{"compound": "Sr(AsF6)F", "space_group": "P-1", "system": "O on F's site", "method": "ML-r2SCAN with HSE06 band edges", "remark": "further charges may be stable", "transition level ε(0/+) measured from the VBM [eV]": 1.29}
{"compound": "indium aluminum nitride In₃AlN₄", "space_group": "Pm", "system": "indium self-interstitial", "method": "ML-r2SCAN with HSE06 band edges", "remark": "further charges may be stable", "transition level ε(0/+) measured from the VBM [eV]": 1.47}
{"compound": "InTeCl (indium telluride chloride)", "space_group": "Pnnm", "system": "antisite tellurium on the chlorine sublattice", "method": "ML-r2SCAN+rVV10 with HSE06 band edges", "remark": "further charges may be stable", "transition level ε(0/+) measured from the VBM [eV]": 0.89}
{"compound": "thallium neodymium nitride TlNdN₂", "space_group": "R-3m", "system": "antisite neodymium on the thallium sublattice", "method": "ML-r2SCAN+rVV10 with HSE06 band edges", "remark": "further charges may be stable; 4f levels left out", "transition level ε(0/+) measured from the VBM [eV]": 0.32}
{"compound": "thallium bismuth gallium oxide TlBi₇Ga₁₆O₃₆", "space_group": "Pm", "system": "fluorine at the oxygen position", "method": "ML-r2SCAN with HSE06 band edges", "remark": "further charges may be stable", "transition level ε(0/+) measured from the VBM [eV]": 3.04}
{"compound": "cesium sodium telluride CsNaTe", "space_group": "P4/nmm", "system": "nitrogen at the tellurium position", "method": "ML-HSE", "remark": "further charges may be stable", "transition level ε(0/+) measured from the VBM [eV]": 1.11}
{"compound": "Bi₂O₆S", "space_group": "C2/c", "system": "tin at the bismuth position", "method": "ML-r2SCAN with HSE06 band edges", "remark": "further charges may be stable", "transition level ε(0/+) measured from the VBM [eV]": 2.03}
{"compound": "Ba2AgSb", "space_group": "Fm-3m", "system": "Ni on Sb's site", "method": "ML-DD-RSH-CAM", "remark": "further charges may be stable", "transition level ε(0/+) measured from the VBM [eV]": 0.01}
{"compound": "yttrium indium selenide YInSe₃", "space_group": "Cmc2₁", "system": "zinc at the indium position", "method": "ML-r2SCAN+rVV10 with HSE06 band edges", "remark": "further charges may be stable", "transition level ε(0/+) measured from the VBM [eV]": 0.12}
{"compound": "TiCoSb (titanium cobalt antimonide)", "space_group": "F-43m", "system": "boron at the antimony position", "method": "ML-r2SCAN with HSE06 band edges", "remark": "further charges may be stable", "transition level ε(0/+) measured from the VBM [eV]": 0.42}
{"compound": "lithium beryllium nitride LiBeN", "space_group": "P2₁/c", "system": "nickel at the lithium position", "method": "ML-r2SCAN with HSE06 band edges", "remark": "further charges may be stable", "transition level ε(0/+) measured from the VBM [eV]": 1.89}
{"compound": "α-WLa₂O₆", "system": "tungsten monovacancy", "method": "ML-r2SCAN with HSE06 band edges", "remark": "further charges may be stable", "transition level ε(0/+) measured from the VBM [eV]": 1.37}
{"compound": "La₃Cu₃Bi₄ intermetallic", "space_group": "I-43d", "system": "copper self-interstitial", "method": "ML-r2SCAN+rVV10 with HSE06 band edges", "remark": "further charges may be stable", "transition level ε(0/+) measured from the VBM [eV]": 0.53}
{"compound": "strontium gallium ruthenium oxide Sr₂GaRuO₆", "space_group": "Fm-3m", "system": "oxygen self-interstitial", "method": "ML-r2SCAN with HSE06 band edges", "remark": "further charges may be stable", "transition level ε(0/+) measured from the VBM [eV]": 0.69}
{"compound": "InSiO₃", "space_group": "P-31m", "system": "nitrogen at the oxygen position", "method": "ML-HSE", "remark": "further charges may be stable", "transition level ε(0/+) measured from the VBM [eV]": 0.42}
{"compound": "CsAgF₄ (caesium tetrafluoroargentate(III))", "space_group": "I4/mcm", "system": "silver monovacancy", "method": "ML-HSE", "remark": "further charges may be stable", "transition level ε(0/+) measured from the VBM [eV]": 1.20}
{"compound": "NaCa₂Hf₃O₉H", "space_group": "P-1", "system": "hafnium monovacancy", "method": "ML-r2SCAN with HSE06 band edges", "remark": "further charges may be stable", "transition level ε(0/+) measured from the VBM [eV]": 1.36}
{"compound": "magnesium zinc oxide Mg₂ZnO₃", "space_group": "Cmc2₁", "system": "nitrogen at the oxygen position", "method": "ML-HSE", "remark": "further charges may be stable", "transition level ε(0/+) measured from the VBM [eV]": 0.77}
{"compound": "Cd₂TeSeS₃", "space_group": "Pnma", "system": "cadmium self-interstitial", "method": "ML-DD-RSH-CAM", "remark": "further charges may be stable", "transition level ε(0/+) measured from the VBM [eV]": 1.55}
{"compound": "AlN", "space_group": "P63mc", "system": "Al vacancy", "method": "ML-r²SCAN", "remark": "further charges may be stable", "transition level ε(0/+) measured from the VBM [eV]": 1.34}
{"compound": "lithium erbium nitride Li₃ErN₂", "space_group": "P-3m1", "system": "holmium at the lithium position", "method": "ML-HSE", "remark": "further charges may be stable; 4f levels left out", "transition level ε(0/+) measured from the VBM [eV]": 2.51}
{"compound": "In2TeO6", "space_group": "P321", "system": "I on Te's site", "method": "ML-DD-RSH-CAM", "remark": "further charges may be stable", "transition level ε(0/+) measured from the VBM [eV]": 2.63}
{"compound": "zinc beryllium sulfide ZnBeS₂", "space_group": "I-42d", "system": "sulfur monovacancy", "method": "ML-HSE", "remark": "further charges may be stable", "transition level ε(0/+) measured from the VBM [eV]": 1.89}
{"compound": "SnZn₂SiN₄", "space_group": "Pmn2₁", "system": "phosphorus at the silicon position", "method": "ML-r2SCAN with HSE06 band edges", "remark": "further charges may be stable", "transition level ε(0/+) measured from the VBM [eV]": 2.52}
{"compound": "Al₄Li₄Te₃C₂Se", "space_group": "I-4", "system": "selenium monovacancy", "method": "ML-DD-RSH-CAM", "remark": "further charges may be stable", "transition level ε(0/+) measured from the VBM [eV]": 1.62}
{"compound": "Sr3As4O12I2", "space_group": "R-3", "system": "interstitial O", "method": "ML-r2SCAN with HSE06 band edges", "remark": "further charges may be stable", "transition level ε(0/+) measured from the VBM [eV]": 0.88}
{"compound": "Zn4GaAl5Se12", "space_group": "P1", "system": "Zn on Al's site", "method": "ML-r2SCAN+rVV10 with HSE06 band edges", "remark": "further charges may be stable", "transition level ε(0/+) measured from the VBM [eV]": 0.44}
{"compound": "YNbO₄ (yttrium orthoniobate)", "space_group": "C2/c", "system": "cobalt at the niobium position", "method": "ML-r2SCAN with HSE06 band edges", "remark": "further charges may be stable", "transition level ε(0/+) measured from the VBM [eV]": 1.06}
{"compound": "RuSn₂In₄Si₂O₉", "space_group": "I4/mmm", "system": "hydrogen interstitial", "method": "ML-r2SCAN with HSE06 band edges", "remark": "further charges may be stable", "transition level ε(0/+) measured from the VBM [eV]": 1.67}
{"compound": "BiI3", "space_group": "P-31m", "system": "C on Bi's site", "method": "ML-HSE", "remark": "further charges may be stable", "transition level ε(0/+) measured from the VBM [eV]": 0.94}
{"compound": "RbH (rubidium hydride)", "space_group": "Fm-3m", "system": "strontium at the rubidium position", "method": "ML-r2SCAN+rVV10 with HSE06 band edges", "remark": "further charges may be stable", "transition level ε(0/+) measured from the VBM [eV]": 3.83}
{"compound": "orthorhombic tungstia", "space_group": "Pbcn", "system": "lithium interstitial", "method": "ML-HSE", "remark": "further charges may be stable", "transition level ε(0/+) measured from the VBM [eV]": 2.91}